These calculated values have been blurred a little, so none is exact

[approximate HSE06] m-ZrO2, Ge on Zr's site next to Ge on Zr's site: transition level above valence band (+1/0) = 0.68 eV
[approximate HSE06] θ-Al2O3, V_Al vacancy beside Ga at an Al site: 0/-1 ionization level above the VBM = 0.63 eV
[approximate HSE06] monoclinic HfO2 (P21/c), V_O defect next to Sn on the Hf sublattice: 0/-1 level, VBM-referenced = 4.6 eV